Values estimated by a neural network for known or invented materials (not first-principles results)

Crystal  Symmetry  Case  Method  Remark  Result
SrSi on α-Ga2O3(11-20)  -  -  ML-r2SCAN with HSE06 band edges  this method failed a lab check  electron barrier 0.05 eV
Mg9YSb3N12(2 1 -1) surface  Cc  from the bulk band edges  ML-HSE06  -  ionization potential 5.15 eV
ZnBe2Se3(3 0 1) surface  Imm2  from the bulk band edges  ML-r2SCAN+rVV10  -  ionization potential 5.98 eV
Hf56B30Zr14 glass  -  -  ML-r2SCAN  a learned potential made the glass  formation energy -0.22 eV/atom